| Crystal | Space group | Theory | Result |
|---|---|---|---|
| Na2Te2O5 | P-3 | ML-r2SCAN+rVV10 | elastic tensor component C33 48 GPa |
| BaBi6Mo3SO18 | P-1 | ML-r2SCAN+rVV10 | effective mass of holes in the c direction 5.2 m_e |
| Tl2CsGe2Cl7 | P-1 | ML-r2SCAN+rVV10 shifted to the HSE06 gap | refractive index n (λ → ∞) 2.01 |
| Ca2Mn3In2F12 | P-3m1 | ML-r2SCAN+rVV10 shifted to the HSE06 gap | E_onset (direct absorption, α = 1/μm) 4.19 eV |